glassy As$_{19}$Te$_{20}$Se$_{61}$ by ML-r²SCAN+D3 (remark: a learned potential made the glass) -> formation energy 0.03 eV/atom
amorphous Si45Sc25La21Ta9 oxide by ML-DFT (r2SCAN) (remark: a learned potential made the glass) -> formation energy -3.30 eV/atom
amorphous As61Sr31Al8 oxide by ML-DFT (r2SCAN) (remark: a learned potential made the glass) -> formation energy -2.39 eV/atom
glassy Si$_{41}$Se$_{59}$ by ML-r²SCAN+D3 (remark: a learned potential made the glass) -> formation energy -0.33 eV/atom